Values estimated by a neural network for possibly hypothetical materials (not calculations).

When monoclinic BeH₂Na in C2 is calculated with ML-r²SCAN, the high-frequency relative permittivity is 3.73.

When R-3m GeSb2Te4(0001) on Fddd Sc2S3(001) is calculated with ML-r2SCAN+rVV10 (remark: this method failed a lab check), the work of separation is 0.35 J/m^2.

We ran ML-r²SCAN on the (010) surface of LiCu5Si12O30 in Amm2 and found that its ionization potential (IP) is 6.64 eV.

We ran ML-r²SCAN on tetragonal As₈CrEr₁₀MgTe₄ in I4/m and found that its electrical resistivity at 300 K is 56 uOhm cm.

When PdSe₂ monolayer contacted by NiSi₂(110) is calculated with ML-r2SCAN+rVV10, the unrelaxed separation energy per unit area is 1.46 J/m^2.

When orthorhombic HoMn₂O₄ in I222 is calculated with ML-r2SCAN and HSE06, the high-frequency relative permittivity is 4.78.

We ran ML-r²SCAN on tetragonal Ni₂Pd₉Ti in P4/mmm and found that its ħω_p is 3.74 eV.

When hexagonal La₃Sn₄Y₂(101̄0) in P6₃/mcm is calculated with ML-r²SCAN, the surface energy γ is 0.95 J/m^2.